Machine-learning estimates, not calculations

3C-SiC in F-43m, Ge on Si's site next to a vacancy of Si by estimated HSE06 -> E_bind (energy released on pairing) for Fermi energy at mid-gap -0.03 eV
hexagonal La2O3 in P-3m1, #164, As incorporated on the La sublattice adjacent to a La vacancy by ML-HSE06 -> E_bind (energy released on pairing) for As(La)⁴⁻ + V(La)³⁻ → (As(La)–V(La))⁷⁻ -1.15 eV
zinc-blende SiGe in F-43m, #216, Bi incorporated on the Ge sublattice adjacent to P incorporated on the Si sublattice, alloy in an ordered configuration by ML-estimated HSE06 (remark: shallow levels aren't counted) -> trap depth Ec − Et (2+/1+) 0.49 eV
α-quartz SiO2 in P3221, B on Si's site next to Sr on Si's site by ML-estimated HSE06 (remark: shallow levels aren't counted) -> trap level Et − Ev (1+/0) 1.17 eV
corundum (Al2O3), Sc incorporated on the Al sublattice adjacent to an interstitial Cu atom by surrogate HSE06 (remark: shallow levels aren't counted) -> trap level Et − Ev (1+/1-) 6.77 eV
zinc-blende ZnTe in F-43m, #216, W interstitial migration, q=0 by surrogate r²SCAN -> migration barrier 1.07 eV
diamond cubic Si, substitutional Be atom adjacent to an interstitial K atom by surrogate HSE06 -> E_bind (energy released on pairing) for Be(Si)²⁻ + K(i)¹⁺ → (Be(Si)–K(i))¹⁻ 0.97 eV
ZrHfO4 in Pc, #7, Be incorporated on the Zr sublattice adjacent to Ca incorporated on the Hf sublattice, alloy in an ordered configuration by surrogate HSE06 -> E_bind (energy released on pairing) for Fermi energy at mid-gap -0.28 eV
wurtzite GaN in P63mc, #186, Pd interstitial migration, q=+1 by surrogate r²SCAN -> migration barrier 0.66 eV
rutile SnO2 in P42/mnm, #136, Mn interstitial migration, q=+1 by ML-r²SCAN -> migration barrier 0.42 eV
beta-Si3N4 in P63/m, #176, Mg incorporated on the Si sublattice adjacent to Sc incorporated on the Si sublattice by ML-HSE06 -> E_bind (energy released on pairing) for Mg(Si)¹⁻ + Sc(Si)¹⁻ → (Mg(Si)–Sc(Si))²⁻ -0.28 eV
SnO in P4/nmm, Nb migration by the interstitial mechanism, tetragonal, charge +2 by surrogate r²SCAN -> migration barrier 1.21 eV
cubic Sc2O3 in Ia-3, C on Sc's site next to interstitial Cl by ML-HSE06 -> E_bind (energy released on pairing) for C(Sc)¹⁻ + Cl(i)¹⁻ → (C(Sc)–Cl(i))²⁻ 2.1 eV
zinc-blende GaP in F-43m, Re on Ga's site next to Ti on Ga's site by ML-estimated HSE06 -> E_bind (energy released on pairing) for neutral pair from neutral constituents 0.24 eV
hexagonal BN, Ga incorporated on the B sublattice adjacent to Nb incorporated on the B sublattice by surrogate HSE06 -> E_bind (energy released on pairing) for Ga(B)¹⁻ + Nb(B)¹⁻ → (Ga(B)–Nb(B))²⁻ 1.12 eV
wurtzite ZnO in P63mc, Zn on O's site next to interstitial Be by surrogate HSE06 -> E_bind (energy released on pairing) for Zn(O)⁰ + Be(i)²⁺ + 2 e⁻ → (Zn(O)–Be(i))⁰ 0.91 eV